KRbSiO3 [P1] / ML-HSE06 (remark: without LO-TO splitting) / highest Γ-point phonon frequency 1042 1/cm